Rough figures, taken from calculations and perturbed at random

approximate HSE06 predicts that Mg in place of one Al atom paired with Zn at an Al site in corundum (Al2O3) has a -1/-2 thermodynamic level (from VBM) of 1.71 eV.

approximate HSE06 gives one N atom in place of a host O atom with the F interstitial as its nearest neighbour in crystalline InGaZnO4, with Ga and Zn ordered in rows (remark: N_O–F_i(+2) can rearrange into a lower defect; N_O–F_i(+1) can rearrange into a lower defect; the host may rearrange around N_O–F_i(+1); N_O–F_i can rearrange into a lower defect) a thermodynamic charge transition level (+2/+1) from the valence band of -0.26 eV.

approximate HSE06 predicts that Al on Sn's site next to a vacancy of O in rutile SnO2 has a thermodynamic +2/+1 level above the valence band of -0.02 eV.

approximate HSE06 gives the first-neighbour pair formed by C substituting for N and the O_N substitutional defect in wurtzite AlN a +2/+1 thermodynamic level (from VBM) of 0.25 eV.

approximate HSE06 predicts that interstitial H as a nearest neighbour of the Zr monovacancy in monoclinic ZrO2 (P21/c) (remark: the host may rearrange around v_Zr–H_i(-5); v_Zr–H_i(-5) may not be converged; at or just beyond a band edge in HSE06) has a transition level above valence band (-3/-5) of 5.4 eV.

approximate HSE06 gives a single Cl atom replacing S paired with one Re atom in place of a host W atom at nearest-neighbour distance in 2H-WS2 (P63/mmc) a +1/0 thermodynamic level (from VBM) of 0.47 eV.

approximate HSE06 predicts that the 1NN complex of a vacancy on the Si sublattice with an interstitial F atom in zinc-blende SiGe (an ordered alloy) (remark: v_Si–F_i(+1) can rearrange into a lower defect; v_Si–F_i(0) can rearrange into a lower defect) has a position of the +1/0 level above the VBM of 1.06 eV.

approximate HSE06 predicts that a nearest-neighbor pair of nitrogen on the oxygen site and substitutional germanium on the yttrium sublattice in cubic Y2O3 (Ia-3) (remark: some electrons of Ge_Y–N_O(-3) may be the host's own) has a ε(-2/-3) − E_V of 5.97 eV.

approximate HSE06 predicts that a nearest-neighbor pair of Ti substituting for Ga and N replacing an O atom in β-Ga2O3 (C2/m) (remark: N_O–Ti_Ga(+4) may not be converged) has a +4/+2 level, VBM-referenced of 1.11 eV.

approximate HSE06 gives the F_O substitutional defect and a single O interstitial side by side in Hf0.5Zr0.5O2 in hafnia's polar orthorhombic form, with Hf and Zr in alternate (001) planes (remark: the host may rearrange around F_O–O_i(+2); the host may rearrange around F_O–O_i(+1)) a thermodynamic charge transition level (+2/+1) from the valence band of 0.74 eV.

approximate HSE06 predicts that P on Si's site next to Ti on Si's site in β-Si3N4 (remark: some electrons of P_Si–Ti_Si(-3) may be the host's own) has a -2/-3 charge-state transition energy above the VBM of 5.5 eV.

approximate HSE06 predicts that the Re_Mo substitutional defect in the first coordination shell of C substituting for S in 2H-MoS2 has a ε(0/-1) above the valence band maximum of 1.11 eV.

approximate HSE06 predicts that Mg on Hf's site next to Zr on Hf's site in monoclinic HfO2 has a ε(0/-2) − E_V of 1.23 eV.

approximate HSE06 gives boron substituting for magnesium paired with nitrogen substituting for oxygen in MgO (Fm-3m) a transition level for 0/-2 relative to the VBM of 6.12 eV.

approximate HSE06 gives the first-neighbour pair formed by O substituting for As and O on the As sublattice in zinc-blende AlAs (remark: the host may rearrange around O_As–O_As(0)) a transition level above valence band (+2/0) of 0.97 eV.

approximate HSE06 predicts that N at an interstitial site with Ti substituting for Si as its nearest neighbour in 4H-SiC (remark: Ti_Si–N_i can rearrange into a lower defect) has a position of the +2/+1 level above the VBM of 0.24 eV.